According to ML-r2SCAN shifted to the HSE06 gap+SOC, triclinic Pb₂TlK₃I₈ (space group P1̄, no. 2) has a birefringence at long wavelengths of 0.077.
According to ML-r2SCAN+rVV10, orthorhombic CdHgTe₂ (space group Pnma, no. 62) has a hole mass (along c) of 1.80 m_e.
According to ML-DFT-r2SCAN, Ba4Ca3F14 (space group P1) has a strongest infrared line of 229 cm-1.
According to ML-r2SCAN+rVV10, I4/mmm KrF2(112) on I-42d CuGaS2(101) has an interface dipole of 1.66 eV.